Properties predicted by machine learning for possibly hypothetical materials

We ran ML-r2SCAN+D3 on germanium-arsenic-selenium-sulfur glass (42 at.% Ge, 25 at.% As, 3 at.% Se and 30 at.% S) (remark: a learned potential made the glass) and found that its energy of formation (E$_{form}$) is -0.05 eV/atom.

We ran ML-r2SCAN+rVV10 on amorphous Al58Zr38Hf4 oxide (remark: a learned potential made the glass) and found that its formation energy relative to the pure elements is -3.43 eV/atom.

When a C substitutional on P ($\mathrm{C_{P}}$) in triclinic RuSi$_{4}$P$_{4}$ (P1, No. 1) (in the growth limit that most favours this defect) is calculated with ML-r2SCAN with HSE06 band edges (remark: further charges may be stable), the formation energy ΔE$_{f}$ with the Fermi level at the center of the bandgap is 1.59 eV.

We ran ML-r2SCAN+rVV10 on amorphous La74O26 oxynitride with 36% N (remark: a learned potential made the glass) and found that its formation energy relative to the pure elements is -3.03 eV/atom.